Estimates, from a fitted model

Table. ML-estimated formation enthalpy [eV/atom].
CoPbPt: -0.06
AgCSSb: 0.20
Nd3Hf2: -0.07
Li4Er3Si4: -0.61
Ba0.3Sr1.7ZnWO6: -2.72
CsCSeI3F3: -1.08
SrY2CuO5: -3.08
Ba3NiO4: -2.46
Na2CoO2: -1.50
Cs2ReH6: -0.21
SrMnGa2 (R-3m): -0.36
Mo6S9Br5: -0.85
Mn9.21Mo3.79: -0.04
Mg2Ge11: -0.02
AlAu: -0.41
ZrTc6O23: -1.64
Na2P3: -0.43
NbSi1.24Cu0.76: -0.55
Ba3HfSn2O9: -2.99
Zn2N: 0.02
LiFeSe2: -0.76
In0.91Pd1.09: -0.62
ordered Si0.625Ge0.375: -0.05
Rb4HgCl6: -1.85